Surrogate-model predictions for possibly hypothetical materials (not simulated directly):

ML-r2SCAN with HSE06 band edges predicts that VP4 on GaN(0001) (remark: this method failed a lab check) has an electron barrier of 0.6 eV.
ML-r²SCAN predicts that rhombohedral Zr2NiAs2 (R-3m) has a shear modulus of 67 GPa.
ML-r2SCAN+rVV10 predicts that cubic GaSb (3 1 1) (F-43m) has a surface energy of 0.8 J/m².
an ML model of the study of adsorption in HSE06 (starting from r2SCAN's structures) gives orthorhombic Co2CeSi2 (1 1 0) (I2_12_12_1) an adsorption energy of CH3 by HSE06 of 0.2 eV.
ML-r2SCAN+rVV10 with HSE06 band edges predicts that the P-62m Pd2Si(10-10)/Fd-3m C(110) interface, fit 3 (remark: this method failed a lab check) has an electron barrier of 4.3 eV.
ML-HSE06 with spin–orbit coupling gives the InGaSb (50% In)–In0.125Al0.6875Ga0.1875Sb heterointerface, coherently strained to (001)-oriented InAs (remark: this method failed a lab check) an electron barrier from the first layer into the second of 0.5 eV.
ML-r²SCAN gives triclinic Fe3Te5 (P-1) a shear modulus of 18 GPa.
ML-r²SCAN predicts that the c-BN(110)/Mg2La interface has an interface energy of 2.7 J/m².
ML-r²SCAN gives tetragonal Ir4ZnTi3Ag2 (P-4m2) an energy of formation of -0.5 eV per atom.
ML-r2SCAN+rVV10 predicts that orthorhombic BiLuTl2Te4 (1 1 0) (Imma) has an ionization potential of 4.7 eV.
ML-r2SCAN+U gives tetragonal WCa6O8 (1 1 0) (I4/mmm) (from the bulk band edges) an ionization potential of 2.7 eV.
ML-r2SCAN+rVV10 gives SnAs2 (Pa-3) a plasma frequency of 3.4 eV.
ML-HSE06 predicts that the (110) surface of CdSr3S4 (P4/mmm) (from the bulk band edges) has an ionization potential of 5.1 eV.
ML-r2SCAN+rVV10 with HSE06 band edges gives a VTe2 contact to 1L-PdS2 (remark: this method failed a lab check) an electron barrier of 0.9 eV.
ML-r2SCAN+rVV10 gives amorphous Hf93K7 oxide (remark: a learned potential made the glass) a formation energy of -3.7 eV/atom.
ML-r2SCAN+U gives monoclinic Fe3TlNa2Ge4O14 (C2/c) a hole mass of 7 m_e.
ML-PBEsol predicts that Ir2CoO4 (F-43m) has a resistivity at 300 K of 40 μΩ cm.
ML-PBEsol+U predicts that spinel Ga2CoO4 (remark: without LO-TO splitting) has a top optical phonon of 685 cm⁻¹.
ML-r2SCAN+rVV10 predicts that melt-quenched amorphous GeTeSeS (atomic ratio Ge:Te:Se:S = 52:20:12:16) (remark: a learned potential made the glass) has a density of 4.8 g/cm³.
ML-HSE06 gives the (101) surface of ZnP2 (P43212) (from the bulk band edges) an ionization potential of 5.8 eV.
ML-r2SCAN+rVV10 gives LuTe3 (2L) (remark: this method failed a lab check) a work of separation of 0.39 J/m².
ML-r²SCAN predicts that orthorhombic ZnSb4O8 (3 1 1) (Imm2) has a surface energy of 0.4 J/m².
an ML model of the study of adsorption in HSE06 (starting from r2SCAN's structures) gives orthorhombic Rh4SrYAs4 (0 1 0) (Cmmm) an adsorption energy of CO by HSE06 of -0.8 eV.
ML-LDA gives orthorhombic PbAl7Cu24 (Imm2) an energy of formation of -0.2 eV per atom.